Values estimated by a neural network for real and hypothetical materials.

We ran ML-r²SCAN with HSE06 band edges on a Sn substitutional on Ga in Rh2O3(II)-type gallium sesquioxide (remark: further charges may be stable) and found that its trap depth Ec − Et (+/0) is 0.00 eV. We ran ML-r²SCAN+rVV10 shifted to the HSE06 gap on Tl₂NpSbS₄ (P2/m) and found that its static electronic birefringence is 0.141.